Estimates for ideal, clean interfaces

estimated r²SCAN+rVV10 run on cubic PdCu₃(100) deposited on Ruddlesden-Popper Ca₃Ti₂O₇(100) (remark: this method failed a lab check: work of separation) finished: work of interfacial separation = 1.12 J/m²
estimated r²SCAN+rVV10 run on CsCl-type ThTe(110) deposited on TiO₂(112) (I4₁/amd) (remark: this method failed a lab check: work of separation) finished: work of interfacial separation = 1.74 J/m²
estimated r²SCAN+rVV10 run on rhombohedral MoB₂(101̄1) deposited on tetragonal Ti₂N(110) finished: work of interfacial separation = 5.94 J/m²
estimated r²SCAN+rVV10 run on hexagonal TaSi₂(101̄0) deposited on bcc Mo(100) finished: work of interfacial separation = 5.05 J/m²
estimated r²SCAN+rVV10 run on L21 Co₂MnGe(111) deposited on fcc Cu(111) finished: work of interfacial separation = 3.65 J/m²
estimated r²SCAN+rVV10 run on Y(0001) on top of Al-terminated Ti₃AlC₂(0001) (remark: this method has passed no lab check, and failed one on pairs that react) finished: work of separation (WoS) = 2.97 J/m²
estimated r²SCAN+rVV10 run on Pnma Ni2Ge(100) on Im-3m K(100) finished: work of interfacial separation = 1.28 J/m²
estimated r²SCAN+rVV10 run on P-3m1 Ag2F(01-11) on F-43m CdS(110) (remark: this method failed a lab check: work of separation) finished: work of interfacial separation = 0.86 J/m²
estimated r²SCAN+rVV10 run on hexagonal Ru(101̄0) deposited on TiSi2-type RuAl₂(101) (remark: this method failed a lab check: work of separation) finished: work of interfacial separation = 4.5 J/m²
estimated r²SCAN+rVV10 run on Cmcm Pd3Te2(021) on Pnma IrGe(001) finished: work of interfacial separation = 2.13 J/m²
estimated r²SCAN+rVV10 run on Ba(110) on Sn-ended SrSnO3(010) (orthorhombic perovskite structure) (remark: this method failed a lab check: a work of adhesion's change between two substrates) finished: work of separation (WoS) = 2.82 J/m²
estimated r²SCAN+rVV10 run on pyroxene-type BiGaO₃(100) deposited on ferroelectric orthorhombic ZrO₂(100) finished: work of interfacial separation = 2.06 J/m²
estimated r²SCAN+rVV10 run on trigonal Ni₂In₃(011̄1) deposited on hexagonal Zn(0001) finished: work of interfacial separation = 1.73 J/m²
estimated r²SCAN+rVV10 run on cubic AuZn(100) deposited on hexagonal PtSb(101̄0) finished: work of interfacial separation = 1.69 J/m²
estimated r²SCAN+rVV10 run on Ca(111) on Sr-ended SrMoO3(001) (cubic perovskite structure) (remark: this method has passed no lab check, and failed one on pairs that react) finished: work of separation (WoS) = 1.09 J/m²
estimated r²SCAN+rVV10 run on P-3m1 ZrTe2(0001) on I4/m Nb5Te4(100) finished: work of interfacial separation = 0.19 J/m²
estimated r²SCAN+rVV10 run on L12 CuAu₃(100) deposited on cubic AgBr(100) (remark: this method failed a lab check: work of separation) finished: work of interfacial separation = 1.28 J/m²
estimated r²SCAN+rVV10 run on Ca(001) on top of C49-type TiSi₂(010) (remark: this method has passed no lab check, and failed one on pairs that react) finished: work of separation (WoS) = 2.08 J/m²
estimated r²SCAN+rVV10 run on hexagonal V₂AlC(0001) deposited on B2 TiTc(110) finished: work of interfacial separation = 5.71 J/m²
estimated r²SCAN+rVV10 run on Pm-3m HoTl(100) on Cmcm HfGe2(010) finished: work of interfacial separation = 3.28 J/m²
estimated r²SCAN+rVV10 run on cubic HfRu(100) deposited on cubic PbSe(111) (remark: this method failed a lab check: work of separation) finished: work of interfacial separation = 2.6 J/m²
estimated r²SCAN+rVV10 run on I-42d CuPN2(100) on Fm-3m CeO2(111) finished: work of interfacial separation = 1.4 J/m²
estimated r²SCAN+rVV10 run on Sn(100) on top of Sr₂TiO₄(001) (remark: this method failed a lab check: a work of adhesion's change between two substrates) finished: work of separation (WoS) = 0.66 J/m²
estimated r²SCAN+rVV10 run on hexagonal Nb₂GaC(0001) deposited on cubic ThN(100) finished: work of interfacial separation = 2.79 J/m²